Predictions of a model fitted to DFT for possibly hypothetical materials:

KF(100)/Y₂SiO₅(201̄) junction / ML-r2SCAN+rVV10 with HSE06 band edges / valence offset (film less substrate): -2.52 eV
amorphous As24S67Te9 / ML-r2SCAN+D3 (remark: a learned potential made the glass) / predicted gap without tail states: 1.77 eV
Yb₂Te₅O₁₃ (space group P1̄), absolute temperature 300 K / ML-r2SCAN meta-GGA / isotopically pure lattice thermal conductivity: 1.91 W/(m K)
Sr2La2Mg5Zn6C5 (space group C2/m) / ML-r2SCAN meta-GGA / plasma frequency: 3.05 eV